According to ML-r2SCAN meta-GGA, Li2CuF4 (1 1 0) [P21/c] (from the bulk band edges) has a valence band maximum below the vacuum level of 6.44 eV.
At the ML-r²SCAN+rVV10 level, Au3NbTe4 (1 0 0) [P-43m] (from the bulk band edges) shows a valence band maximum below the vacuum level of 4.47 eV.
According to ML-r2SCAN meta-GGA, SrZn2OS2 (0 3 1) [Pmmn] (from the bulk band edges) has a valence band maximum below the vacuum level of 5.63 eV.
At the ML-HSE06 hybrid DFT level, the (001) surface of Ba3Sc2O6 [I4/mmm] (from the bulk band edges) shows a valence band maximum below the vacuum level of 4.78 eV.